Crystal  Symmetry  Theory  Result
ZrSn₂O₆  Pnnm, no. 58  ML-r²SCAN + SOC  k-linear conduction-band spin-splitting coefficient 0.0000 eV Å
Fe₆NiRu₅  Immm, no. 71  ML-DFT (r2SCAN)  absorptive part ε2 of the complex permittivity for 633 nm light 35.0
MnRh₂Ir  I4/mmm, no. 139  ML-DFT (r2SCAN)  Im ε_inter at ħω = 3 eV 21.4
Sr₂NbAu  P2₁/m, no. 11  ML-DFT (r2SCAN)  single-crystal elastic constant C12 27 GPa
La3BSe6  Cmc21  ML-r²SCAN+rVV10 and r²SCAN  largest longitudinal component of the piezoelectric stress tensor in any direction 0.12 C/m²
La₂CeZrAs₄  Pmn2₁, no. 31  ML-DFT (r2SCAN)  Im ε_inter at ħω = 1.5 eV 8.2
YSc₆Mg₂  P-6m2, no. 187  ML-DFT (r2SCAN)  ρ·λ 27.9 ×10⁻¹⁶ Ω m²
Li₂VTc₃H₃F₂₄  Pnma, no. 62  ML-r²SCAN+rVV10  conduction-band density-of-states effective mass 20.0 m₀
Au3Ni9GeC2  P-3m1  ML-DFT (r2SCAN)  worst-axis resistivity scaling figure of merit ρ0 × λ 22.4 ×10⁻¹⁶ Ω m²
Mg₂TiMn₈  C2/m, no. 12  ML-DFT (r2SCAN)  Im ε_inter at ħω = 1 eV 36.5
LaH₃F₆  R3m, no. 160  ML-r²SCAN shifted to the HSE06 gap  Abbe number 110
NiCoGeMo4B7N7SeS7Br3Cl3  P-3  ML-r²SCAN+rVV10  Young's modulus 80 GPa